Estimated by a model fitted to DFT

estimated HSE06 predicts that N interstitial with charge -3 in LaAlO3 (R-3c) (rhombohedral) has a long-range migration barrier of 1.7 eV.